Output of a DFT surrogate for known or invented materials (not simulated directly)

crystal	space group	system	theory	remark	result
LiGaC	Pnma, No. 62	(011) face	ML-r2SCAN+rVV10	-	ionization potential 3.20 eV
HfO₂ covered by NbY, interfacial oxygen 2 nm⁻²	-	-	ML-DFT (r2SCAN)	a learned potential made the glass; this method failed a lab check	effective work function 3.34 eV